Properties predicted by machine learning for materials that may not exist (not simulated directly).

amorphous yttrium silicon strontium aluminum oxide (Y0.41Si0.27Sr0.19Al0.13O1.54) | ML-r2SCAN (remark: a learned potential made the glass) | estimated band gap including tail states: 4.32 eV
amorphous Te-Se-Ge (45 at.% Se and 7 at.% Ge, balance Te) | ML-r²SCAN+D3 (remark: a learned potential made the glass) | estimated energy gap excluding band tails: 1.08 eV
amorphous As31Sb29S40 | ML-HSE06 (remark: a learned potential made the glass) | estimated energy gap excluding band tails: 1.90 eV
amorphous Si-As-Sb (34 at.% As and 12 at.% Sb, balance Si) | ML-r²SCAN+D3 (remark: a learned potential made the glass) | estimated energy gap excluding band tails: 1.49 eV
amorphous Sb-Se-Ge (44 at.% Se and 12 at.% Ge, balance Sb) | ML-r²SCAN+D3 (remark: a learned potential made the glass) | estimated energy gap excluding band tails: 1.19 eV
amorphous LaAlON (24.2 at.% La, 19 at.% Al, 40.3 at.% O and 16.4 at.% N) | ML-r2SCAN (remark: a learned potential made the glass) | estimated band gap including tail states: 2.71 eV
amorphous Ge-Si-Sb (36 at.% Si and 11 at.% Sb, balance Ge) | ML-HSE06 (remark: a learned potential made the glass) | estimated energy gap excluding band tails: 1.64 eV
amorphous GeAlON (25.6 at.% Ge, 12.6 at.% Al, 45.1 at.% O and 16.7 at.% N) | ML-r2SCAN (remark: a learned potential made the glass) | estimated band gap including tail states: 2.86 eV